At the ML-r²SCAN level, a (1 0 -2) slab of B2Na6O7 (space group P-1, No. 2) shows a VBM depth below vacuum of 3.7 eV.
At the ML-HSE level, FGe4Na5Nd4O16 (space group Cm, No. 8) shows an electronic dielectric constant of 3.0.
At the ML-r²SCAN+rVV10 level, Al(NO3)2·2H2O (space group P2_1/c, No. 14) shows a CBM effective mass of 10 m_0.
According to ML-r²SCAN with HSE06's shift, melt-quenched amorphous Ba42As54P4 (remark: a learned potential made the glass; this method failed a lab check) has a predicted Tauc gap of 1.7 eV.